Q: What does ML-r²SCAN give for the (012) surface of Eu2Hf10TiN15 (Pmmm)?
A: The specific surface energy is 1.6 J/m2.

Q: What does ML-r²SCAN with HSE06 band edges give for a missing oxygen atom in C$_{5}$H$_{12}$N$_{2}$O (C2/c, no. 15) (remark: further charges may be stable)?
A: The (+1/0) thermodynamic transition level above the valence band edge is 1.7 eV.

Q: What does ML-r²SCAN give for the RhSi/CdSe(0001) contact?
A: The interfacial energy σ is 1.4 J/m2.

Task: estimate the ML-r²SCAN result for crystalline ZnVN2 on amorphous HfO2 (remark: a learned potential made the glass; this method failed a lab check).
Answer: metal gate effective work function 4.1 eV